Predictions of a model fitted to DFT for known or invented materials (not simulated directly).

At the ML-r2SCAN+rVV10 level, the (001) surface plane of CuPtSbS3 (space group P212121, #19) shows an ionization energy of 5.25 eV.
According to ML-r2SCAN meta-GGA, the (001) surface plane of NaMgBi (space group Pbca, #61) has an ionization energy of 3.28 eV.
At the ML-r2SCAN+rVV10 level, the (010) surface plane of BaSnSeS (space group P21/c, #14) shows an ionization energy of 4.06 eV.
According to ML-r2SCAN+D4, the (0001) surface plane of GeSe2 (germanium diselenide) (space group P63/mmc, #194) has an ionization energy of 5.87 eV.
According to ML-r2SCAN meta-GGA, the (010) surface plane of Ba24Cr7TeO48 (space group Cm, #8) has an ionization energy of 3.73 eV.
According to ML-r2SCAN+rVV10, the (001) surface plane of Ba5Gd6Zr2Be3O21 (space group Pnma, #62) has an ionization energy of 4.53 eV.
At the ML-r2SCAN+rVV10 level, the (001) surface plane of InHS (space group Pbca, #61) shows an ionization energy of 6.26 eV.
At the ML-r2SCAN+rVV10 level, the (0001) surface of Na6AgSc14As7S14 (space group P-3) shows an ionization energy of 2.77 eV.